{"compound": "YBe[BO3(OAg)](OAg)", "space_group": "Amm2", "method": "ML-r2SCAN+rVV10", "predicted bandgap [eV]": 1.21}
{"compound": "NiTe2–1L-WS2 interface", "method": "ML-r2SCAN+rVV10 with HSE06 band edges", "remark": "this method failed a lab check", "barrier height ΦBn [eV]": 0.84}